Estimates, from a fitted model

For each compound: ML-estimated bandgap [electron volts]; ML-estimated compression modulus [GPa]; ML-estimated H_V [GPa]
Ba3Co2MoS9 | 0.72, 52, 3.1
Mg3ZnCr2Te3S4 | 1.1, 55, 2.7
La(CuS)3 | 1.6, 74, 2.6
Al0.4Ga0.6As | 1.9, 76, 6.2
BeAl4As4S (No. 160) | 2.2, 76, 5.8
Gd(SbSe2)3 | 0.73, 42.9, 1.1
RbEuO0.2S1.8 | 1.8, 41.1, 1.8
Ba2Ca2B3.95In0.05O10 | 5.4, 73, 5.3